Fm-3m Al(110) on Fm-3m CaS(100) by ML-r2SCAN+rVV10 with HSE06 band edges (remark: this method failed a lab check) → n-type Schottky barrier 0.77 eV